SrMo₂O₇ [P2₁], (100) slab by ML-r²SCAN => valence band maximum below the vacuum level 8.35 eV
BaPb₄S₅ [I4/mmm], (101) slab by ML-r²SCAN+rVV10 => valence band maximum below the vacuum level 4.65 eV
VO2 [P21/c], (11-1) surface by ML-r²SCAN+U+rVV10 => valence band maximum below the vacuum level 6.12 eV
Ba₃Y₂Hf₃O₁₂ [Ia3̄d], (110) slab by ML-r²SCAN => valence band maximum below the vacuum level 4.33 eV